Estimated by a model fitted to DFT

At the estimated HSE06 level, Br migration by the interstitial mechanism in ZnS [F-43m] (zinc-blende, charge +3) shows a migration barrier of 1.2 eV.
At the ML-HSE06 level, diffusion of Si-site I via Si vacancies in Si (q = +1) shows a migration barrier of 1.87 eV.